Surrogate-model predictions

C, As_i(+1), diamond-cubic; ML-predicted r2SCAN; rate-limiting migration barrier 4.01 eV
HfZrO4 (space group Pc), Mg at a Hf site next to Sb in place of one Zr atom, an ordered alloy; surrogate HSE06; binding energy of the pair in charge state +1 0.39 eV
monoclinic HfO2, substitutional Cd on the Hf sublattice paired with a vacancy on the O site; ML-estimated HSE06 (remark: shallow levels aren't counted); charge transition level (+2/0) below the conduction band minimum 4.99 eV
zinc-blende GaP (space group F-43m), 1NN complex of the Cl_i defect with a vacancy left by a missing P atom; ML-estimated HSE06 (remark: shallow levels aren't counted); transition level for +1/0 relative to the VBM 0.75 eV
wurtzite ZnO (space group P63mc), niobium in place of one zinc atom next to a carbon interstitial; ML-estimated HSE06 (remark: shallow levels aren't counted); +2/+1 level, VBM-referenced 1.86 eV
zinc-blende ZnS (space group F-43m), first-neighbour pair formed by Cu at a site normally held by Zn and the Li_Zn substitutional defect; ML-HSE06; complex binding energy for total charge -2 -0.43 eV
wurtzite AlN (space group P63mc), Ca on Al's site next to interstitial O; estimated HSE06 (remark: shallow levels aren't counted); transition level below conduction band (0/-1) 4.21 eV
Sc2O3 (space group Ia-3), Ag interstitial in the +2 charge state, bixbyite; ML-r2SCAN; diffusion barrier 1.64 eV